# Estimates from a network trained on simulations (not first-principles results)

When a Mg (0001)/NbSi$_2$ (11$\bar{2}$1) stack is calculated with ML-r²SCAN+rVV10 (remark: this method failed a lab check), the work of interfacial separation per unit area is 1.9 J m⁻².
We ran ML-r²SCAN+rVV10 on an Ir (111)/MoSi-terminated Mo$_3$Si (001) stack (remark: this method failed a lab check) and found that its work of interfacial separation per unit area is 4.8 J m⁻².
We ran ML-r²SCAN+rVV10 on Hf(0001) on C(110) (diamond structure) (remark: this method failed a lab check) and found that its work of interfacial separation per unit area is 5.7 J m⁻².
When Cr(110) on SiC(110) (zinc blende structure) is calculated with ML-r²SCAN+rVV10 (remark: this method failed a lab check), the work of interfacial separation per unit area is 3.9 J m⁻².
When Ni(001) on C(001) (diamond structure) is calculated with ML-r²SCAN+rVV10 (remark: this method failed a lab check), the work of interfacial separation per unit area is 4.1 J m⁻².
We ran ML-r²SCAN+rVV10 on a Pt (001)/VC (001) stack (remark: this method failed a lab check) and found that its work of interfacial separation per unit area is 3.3 J m⁻².
When a Cr (110)/LiF (110) stack is calculated with ML-r²SCAN+rVV10 (remark: this method failed a lab check), the work of interfacial separation per unit area is 0.7 J m⁻².
When a Cr (110)/InTaO$_4$ ($\bar{1}$11) stack is calculated with ML-r²SCAN+rVV10 (remark: this method failed a lab check), the work of interfacial separation per unit area is 2.3 J m⁻².